Estimates only: a machine-learned model predicted what each named method would give, and no value below is a calculation or measurement. Some random noise has been added.

Here the pair binding energy (energy of the isolated neutral defects minus that of the neutral pair) for a single S atom replacing Ge and the Al-on-Ge substitution on neighbouring sites in SiGe is given by ML-predicted HSE06 as 1.3 eV.
For the work of separation after relaxation for α-MoB-type MoB(112) coated with Au(111), with 9.5e14 B atoms per square centimetre at the boundary (remark: this method has passed no lab check, and failed one on pairs that react), the ML-predicted r2SCAN+rVV10 value is about 2.1 J/m2.
Density functional theory with ML-predicted HSE06 puts the pair binding strength (energy by which the neutral pair lies below its separate neutral constituents) for the vanadium interstitial and a single Al interstitial in adjacent positions in the bulk 2H-WSe2 lattice at 1.0 eV.
Q: What is the ML-predicted HSE06 defect binding energy (pair and separate parts all uncharged, positive means bound) for a pair of adjacent defects in SiGe, ordered as zinc blende (the real alloy is random) comprising Y substituting for Si and Fe substituting for Si? A: 0.8 eV.
In ML-predicted r2SCAN, the interfacial segregation energy associated with substitutional Sb at the SiGe(110) face beneath a layer of PdCu3 (remark: an idealized interface) is -0.8 eV.
This section concerns an interstitial Mn atom added to a vacancy whose nearest neighbours include two B in germanium (remark: all defects neutral), whose stepwise interstitial binding energy in ML-predicted HSE06 is 4.1 eV.
For the interfacial work of separation (both surfaces relaxed, impurity retained by the one that binds it more strongly) for a film of RuAl(110) on rhombohedral oxyfluoride-type YOF(0001) with N at a coverage of 0.88 ML at the interface (remark: this method failed a lab check: a work of adhesion's change between two substrates), the ML-predicted r2SCAN+rVV10 value is 0.5 J/m².
ML-predicted HSE06 | a complex of Si on the S sublattice and the P_Mo substitutional defect at nearest-neighbour separation in bulk 2H-MoS2 | defect binding energy (pair and separate parts all uncharged, positive means bound) | 1.8 eV
The ML-predicted r2SCAN value of the bulk-to-interface transfer energy (dopant energy at the best interface site minus that in the semiconductor) for Ga occupying one Si site at the boundary between Si(001) and a film of RuZn3 (relaxed from COD 7007706) (remark: an idealized interface) is -1.2 eV.
For the energy of segregation (dopant at the optimal interface site minus dopant in the semiconductor) for an extra Ru atom between lattice sites located at the Si(111)/K boundary (remark: an idealized interface), the ML-predicted r2SCAN value is -0.94 eV.
Turning to the Pb(111)/baddeleyite-type ZrO2(-111) junction incorporating 6.0 atoms of Cl per square nanometre (remark: this method failed a lab check: a work of adhesion's change between two substrates), the ML-predicted r2SCAN+rVV10 relaxed adhesion energy (work per area to split the interface, minimized over which surface keeps the impurity) amounts to about 0.9 J/m2.
